melt-quenched amorphous La12.8Ge12.1Ti10.6O64.5 by ML-r²SCAN (remark: a learned potential made the glass) → static relative permittivity 17.9
amorphous Hf69Si20Bi11 oxide by ML-r²SCAN (remark: a learned potential made the glass) → static relative permittivity 15.9